Q: What does ML-r2SCAN+rVV10 give for Cu3SnTeS4 (Pmc21)?
A: The bulk modulus B is 63 GPa.

Task: estimate the ML-r2SCAN+rVV10 result for PdGa2 (Pnnm).
Answer: bulk modulus B 114 GPa

Q: What does ML-r²SCAN give for La2Cu5Al5 (Pmmm)?
A: The bulk modulus B is 99 GPa.

Task: estimate the ML-r²SCAN result for Nb7Ga3 (C2/m).
Answer: bulk modulus B 169 GPa

Task: estimate the ML-r²SCAN result for PdRhTe4 (P21/c).
Answer: bulk modulus B 86 GPa

Q: What does ML-r²SCAN give for BaCa7La7GeRh12 (R-3m)?
A: The bulk modulus B is 60 GPa.

Task: estimate the ML-r²SCAN result for Zr2NbW6 (P6/mmm).
Answer: bulk modulus B 234 GPa

Task: estimate the ML-r²SCAN result for LiTa2B2Mo4C6 (P-6m2).
Answer: bulk modulus B 282 GPa

Q: What does ML-r²SCAN give for CsNaThS3 (Cmcm)?
A: The bulk modulus B is 28 GPa.

Task: estimate the ML-r²SCAN result for Ca2Y2Ag (I4/mmm).
Answer: bulk modulus B 32 GPa

Task: estimate the ML-r²SCAN result for ScZnCu2SnPt (I4mm).
Answer: bulk modulus B 120 GPa

Q: What does ML-r²SCAN give for NbAl4Pt6Rh3 (C2/m)?
A: The bulk modulus B is 229 GPa.